Properties predicted by machine learning for possibly hypothetical materials (not simulated directly).

We ran ML-HSE06 + spin-orbit coupling on In0.25Al0.75As0.6875Sb0.3125/Hg0.3125Zn0.6875Se on InP(001) (remark: this method failed a lab check) and found that its electron barrier from the first layer into the second is -1.0 eV.
When Li18TiGaO15 (space group Ima2, no. 46) is calculated with ML-r2SCAN meta-GGA (remark: without LO-TO splitting), the highest zone-center phonon is 802 cm-1.
We ran ML-r²SCANh on CaLa4Cu2TeO12 (space group P-4m2, no. 115) and found that its electronic permittivity is 4.3.
We ran ML-r²SCAN with HSE06 band edges on the F-terminated diamond(111)/WIr interface (remark: this method failed a lab check) and found that its electron barrier is 1.0 eV.
We ran ML-r²SCAN+D3 on glassy As20Te42Se18S20 (remark: a learned potential made the glass) and found that its predicted gap without tail states is 1.2 eV.
When CaMgFe4 (space group F-43m, no. 216) is calculated with ML-r2SCAN meta-GGA, the formation energy is 0.2 eV/atom.
When the AlP(001)/InBi interface is calculated with ML-r2SCAN meta-GGA, the interface energy is 0.8 J/m².
We ran ML-GGA-PBEsol on SrCuGe2 (space group R-3m, no. 166) and found that its bulk modulus is 66 GPa.
We ran ML-r²SCAN+rVV10 on CsKLi2Te2 (space group P4mm) and found that its hole mass is 1.0 m_e.
We ran ML-r²SCAN+rVV10 on HgAs2O4 (space group Fd-3m, no. 227) and found that its bulk modulus is 86 GPa.
When Ba2CaGe (space group Cmcm, no. 63) is calculated with ML-r²SCAN+rVV10, the formation energy is -0.4 eV/atom.
We ran ML-GGA-PBEsol on C6H5Ag2BrO5S (space group P21/c, no. 14) and found that its shear modulus is 8 GPa.
We ran an ML model of the study of adsorption in HSE06+D4 (starting from r²SCAN's structures) on the (100) surface of Y2IrAl (space group P21/m) and found that its adsorption energy of H by HSE06+D4 is -0.9 eV.
When YHBr2 (space group P63/mmc) is calculated with ML-r²SCAN+rVV10, the shear modulus is 19 GPa.
When Cu on InGaAs2(110) is calculated with ML-r2SCAN meta-GGA, the interface energy is 1.0 J/m².
When the interface between Au(111) and ThO2(110) is calculated with ML-r²SCAN+rVV10 (remark: this method failed a lab check), the work of separation is 0.8 J/m².
We ran ML-HSE06 hybrid DFT on a N-site vacancy (VN) in MgCN2 (space group I-42d, no. 122) (remark: further charges may be stable) and found that its transition level above valence band (+1/0) is 3.9 eV.
We ran ML-r²SCAN+rVV10 on Na2Ni8Sb2As7 (space group I-43m, no. 217) and found that its formation energy is -0.3 eV/atom.
We ran ML-r2SCAN meta-GGA on Pt3Nb on amorphous Al2O3 (remark: a learned potential made the glass) and found that its unrelaxed work of separation is 1.7 J/m².
When the Zr3As4 (1 1 0) surface (space group P4/nmm, no. 129) is calculated with ML-r2SCAN meta-GGA, the surface energy is 0.8 J/m2.
We ran ML-r2SCAN meta-GGA on the interchange of one S atom and one Zr atom in ZrTa6C3S6 (space group C2/m, no. 12) (charge: 0) and found that its energy to exchange two nearby atoms is 6.7 eV.
We ran ML-r²SCAN+rVV10 on amorphous Ge76Hf24 oxide (remark: a learned potential made the glass) and found that its density is 5.0 g/cm³.
When AgMgBO3 (space group Cc, no. 9) is calculated with ML-HSEsol, the formation energy is -2.1 eV/atom.
We ran ML-HSE06 + spin-orbit coupling on Zn0.5625Cd0.4375S0.4375Se0.5625/AlGaAs (Al fraction 0.5) on a (001) InP substrate (remark: this method failed a lab check) and found that its electron barrier from the first layer into the second is 0.5 eV.
We ran ML-r²SCAN+D4 on HgCdP4 (space group Pc, no. 7) and found that its shear modulus is 30 GPa.
We ran ML-r²SCAN+rVV10 with HSE06 band edges on F on S's site in Hf2SnS6 (space group C2/m) (in the growth that favours it most) (remark: further charges may be stable) and found that its formation energy with Fermi level in mid gap is 0.2 eV.
When Sr2Al4Ga3Sn (space group Pmm2, no. 25) is calculated with ML-r2SCAN meta-GGA, the predicted band gap is 0.0 eV.
We ran ML-r²SCAN+rVV10 on CsYTi2O6 (space group Pmn21, no. 31) and found that its bulk modulus is 96 GPa.
When CuSiSe2 (space group P2/m) is calculated with ML-r2SCAN meta-GGA, the formation energy is -0.3 eV/atom.
We ran ML-r2SCAN meta-GGA on K2Mg21Sb6Au10 (space group C2/m, no. 12) and found that its predicted band gap is 0.0 eV.
When Ba9Na8TeAs8 (space group Pbam, no. 55) is calculated with ML-r2SCAN meta-GGA, the predicted band gap is 1.2 eV.
When GaAsSb (Sb fraction 0.75)/AlGaSb (Al fraction 0.625) on a (001) Al0.625Ga0.375Sb substrate is calculated with ML-HSE06 + spin-orbit coupling (remark: this method failed a lab check), the electron barrier from the first layer into the second is 0.8 eV.